a-Al2O3–TaFe interface / ML-r2SCAN (remark: a learned potential made the glass; this method failed a lab check) / effective work function (EWF) 3.90 eV
BaSi on AlN(0001) / ML-r2SCAN with HSE06 band edges (remark: this method failed a lab check) / barrier height ΦBn 1.80 eV
MnSc2FeO in P4/mmm / ML-r2SCAN / modulus of rigidity (G) 69 GPa
(101) Ni32Co6Mg18La7 surface in Immm / ML-r2SCAN / γ_surf 1.41 J/m^2